BeAl2B28 in P1, triclinic; ML-HSE06 with spin-orbit coupling; estimated band gap: 1.3 eV
InSe (0001) (P6_3/mmc)/cubic MgAl2O4 (100) interface; ML-r²SCAN+rVV10 with HSE06 band edges; valence-band offset (InSe minus MgAl2O4): 3.1 eV
amorphous Sn37W28Al22Zr13 oxide; ML-r²SCAN with HSE06's shift (remark: a learned potential made the glass; this method failed a lab check); estimated Tauc-plot optical bandgap: 4.0 eV
TaPaO4F2 in P2_1/c, monoclinic; ML-r²SCAN; shear modulus: 50 GPa
Li4YBSO5 in Pmmm, orthorhombic, S antisite on the B site; ML-r²SCAN with HSE06 band edges (remark: further charges may be stable); acceptor ionization energy (0/-): 1.8 eV
Ga-doped Al at 550 K; ML-r²SCAN; GB segregation free energy: -0.2 eV
SrAu6Zn6 in Immm, orthorhombic, (Zn_Sr + Sr_Zn) defect complex, charge: 0; ML-r²SCAN; energy required to interchange two atoms on nearby lattice sites: 1.5 eV
Ti5Co4Au4Sn in P4/nmm, (001) surface; ML-r²SCAN; r²SCAN ΔE_ads(H): 0.1 eV